| crystal | symmetry | functional | ε2 at 3 eV excluding the intraband (Drude) term |
|---|---|---|---|
| W2Rh4Pd5BiCa9 | Pm | ML-r²SCAN | 10 |
| La6Si4Ag2Rh2Au | P1 | ML-r²SCAN | 12 |
| Rh5Fe2CrZn2La | P4/mmm | ML-r²SCAN | 19 |
| In2Hg3Mg | P-6m2 | ML-r²SCAN | 6.5 |
| Y2Ni4SrGe4 | Immm | ML-r²SCAN | 9 |
| Pd2AgTe4 | Fd-3m | ML-r²SCAN | 8 |
| W3Y8Ti | P3m1 | ML-r²SCAN | 14 |
| Ga2RuCa | P21/m | ML-r²SCAN | 11 |
| PdIrZn3Ca | I4/m | ML-r²SCAN | 10 |
| SnInCr2V6Mn2 | P-1 | ML-r²SCAN | 22 |
| Ba6In3NiP3Pt16 | P4/nmm | ML-r²SCAN | 11 |
| Hf2LaCu2 | P4/mbm | ML-r²SCAN | 11 |
| Al9Y3Ge2 | Immm | ML-r²SCAN | 18 |
| Rh3PdIrIn5 | Pm | ML-r²SCAN | 10 |
| Mo8VNb2 | P1 | ML-r²SCAN | 23 |
| Ni2NdSi2 | I4/mmm | ML-r²SCAN | 10 |
| PdAgZn6 | Pmm2 | ML-r²SCAN | 15 |
| Ag2Cu7Ca3 | Pm | ML-r²SCAN | 6.6 |
| Au4Ca3Sr3 | Amm2 | ML-r²SCAN | 2.7 |
| CoBeLa2Si2 | P-4m2 | ML-r²SCAN | 13 |
| Au3IrV2Mg4 | P31m | ML-r²SCAN | 13 |
| Ca3RhAl3 | C2/m | ML-r²SCAN | 6.8 |
| AgCuMg2 | P4/mmm | ML-r²SCAN | 4.5 |
| In2Mg2Ca | I4/mmm | ML-r²SCAN | 11 |